Machine-learning estimates (not calculations)

We ran ML-r²SCAN+rVV10 on the 1L-PdSe2/Al(111) interface and found that its unrelaxed work of separation is 2.28 J/m².
When the 1L-MoSi2N4/Ag(111) interface is calculated with ML-r²SCAN+rVV10, the unrelaxed work of separation is 0.45 J/m².
When the 1L-SnO/NbN(100) interface is calculated with ML-r²SCAN+rVV10, the unrelaxed work of separation is 1.16 J/m².
When the 1L-HfS2/NiTe2 interface is calculated with ML-r²SCAN+rVV10, the unrelaxed work of separation is 0.28 J/m².
When the 1L-GaTe/ZrC(100) interface is calculated with ML-r²SCAN+rVV10, the unrelaxed work of separation is 0.44 J/m².
We ran ML-r²SCAN+rVV10 on monolayer arsenene on AuIn2(111) and found that its unrelaxed work of separation is 0.49 J/m².
We ran ML-r²SCAN+rVV10 on the 1L-α-In2Se3 (octahedral In down)/Sb(01-12) interface and found that its unrelaxed work of separation is 0.36 J/m².
When the 1L-ZrSe2/In(001) interface is calculated with ML-r²SCAN+rVV10, the unrelaxed work of separation is 0.50 J/m².
When the 1L-PbI2/RhTe2 interface is calculated with ML-r²SCAN+rVV10, the unrelaxed work of separation is 0.21 J/m².
When the 1L-ZrS2/Mo(111) interface is calculated with ML-r²SCAN+rVV10, the unrelaxed work of separation is 2.56 J/m².
We ran ML-r²SCAN+rVV10 on monolayer ZrNCl on TiC(100) and found that its unrelaxed work of separation is 0.37 J/m².
When the 1L-PbI2/VSe2 interface is calculated with ML-r²SCAN+rVV10, the unrelaxed work of separation is 0.20 J/m².